Estimates from a network trained on simulations (not calculations).

Calculations on Tl2Se5 in C2/m with ML-r2SCAN+rVV10 yield an elastic constant (C66) of 10.4 GPa. With ML-r2SCAN+U, we obtain for tetragonal WTa$_2$O$_6$ in P4$_2$/mnm an elastic constant (C66) of 216.2 GPa. Calculations on tetragonal Rh$_3$Zr$_2$Mg in P4/mmm with ML-r2SCAN yield an elastic constant (C66) of 60.0 GPa. Calculations on monoclinic ScNbO$_4$ in P2/c with ML-r2SCAN yield an elastic constant (C66) of 63.7 GPa. Calculations on Ce2In2GaNi2Pt2 in P1 with ML-r2SCAN yield an elastic constant (C66) of 37.8 GPa. Calculations on tetragonal FeTa$_2$Ca$_{13}$Ba$_3$ in P4/mmm with ML-r2SCAN yield an elastic constant (C66) of 12.5 GPa. With ML-r2SCAN+rVV10, we obtain for monoclinic MgCu$_2$GeTe$_3$S in Cm an elastic constant (C66) of 15.8 GPa. Calculations on monoclinic Zn$_4$Ni$_4$Pd$_2$Hf in Pm with ML-r2SCAN yield an elastic constant (C66) of 73.9 GPa. Calculations on orthorhombic OsBaCl$_{13}$ in Pnnm with ML-r2SCAN+rVV10 yield an elastic constant (C66) of 4.3 GPa. Calculations on monoclinic Pt$_3$MgAs in C2/m with ML-r2SCAN yield an elastic constant (C66) of 62.3 GPa. Calculations on orthorhombic Ca$_3$O$_5$C in Pnma with ML-r2SCAN yield an elastic constant (C66) of 45.3 GPa. With ML-r2SCAN, we obtain for triclinic AgCuSe$_2$O$_8$ in P$\bar{1}$ an elastic constant (C66) of 28.9 GPa. With ML-r2SCAN, we obtain for tetragonal VBa$_6$Y in P4/mmm an elastic constant (C66) of 9.7 GPa. Calculations on orthorhombic Au$_{10}$Ru$_2$Ce in Cmcm with ML-r2SCAN yield an elastic constant (C66) of 30.8 GPa. With ML-r2SCAN, we obtain for Mn2Pt2SeS3 in P-4m2 an elastic constant (C66) of 9.3 GPa. Calculations on monoclinic Au$_7$Ga$_3$InBa$_3$ in C2/m with ML-r2SCAN yield an elastic constant (C66) of 17.5 GPa. Calculations on orthorhombic La$_3$InAs$_4$Au$_5$ in Fmm2 with ML-r2SCAN+rVV10 yield an elastic constant (C66) of 30.8 GPa. Calculations on Al2HfSe5 in Pnma with ML-r2SCAN+rVV10 yield an elastic constant (C66) of 23.1 GPa. With ML-r2SCAN, we obtain for GaO2 in P-1 an elastic constant (C66) of 61.3 GPa. Calculations on orthorhombic Co$_2$NbY$_2$ in Immm with ML-r2SCAN yield an elastic constant (C66) of 42.3 GPa. With ML-r2SCAN+rVV10, we obtain for orthorhombic MnBa$_2$GeS$_5$ in Cmc2$_1$ an elastic constant (C66) of 25.4 GPa. Calculations on Ba3Al15Cu3IrRh2 in Amm2 with ML-r2SCAN yield an elastic constant (C66) of 59.0 GPa. Calculations on LaPtCuGa5 in Imm2 with ML-r2SCAN yield an elastic constant (C66) of 52.3 GPa. Calculations on Ca6GaFe4Pt6 in P1 with ML-r2SCAN yield an elastic constant (C66) of 36.5 GPa. With ML-r2SCAN+rVV10, we obtain for monoclinic BiY$_6$Sb$_3$Se$_2$ in C2/m an elastic constant (C66) of 36.4 GPa. Calculations on monoclinic K$_2$Mn$_3$V$_2$O$_{10}$H$_2$ in C2/m with ML-r2SCAN+U yield an elastic constant (C66) of 29.0 GPa. With ML-r2SCAN, we obtain for tetragonal Ir$_4$CaB$_4$ in P4$_2$/n an elastic constant (C66) of 87.4 GPa. With ML-r2SCAN+rVV10 and r2SCAN, we obtain for orthorhombic Ba$_2$OTe in Pmn2$_1$ an elastic constant (C66) of 20.0 GPa. With ML-r2SCAN, we obtain for VCu28Si5Sn6 in P4/mmm an elastic constant (C66) of 59.8 GPa. Calculations on triclinic V$_5$PtF$_{24}$ in P$\bar{1}$ with ML-r2SCAN yield an elastic constant (C66) of 20.2 GPa. With ML-r2SCAN, we obtain for Pt3Zn2In3 in Immm an elastic constant (C66) of 51.6 GPa. With ML-r2SCAN, we obtain for monoclinic RuW$_2$Ta$_8$ in C2/m an elastic constant (C66) of 81.9 GPa.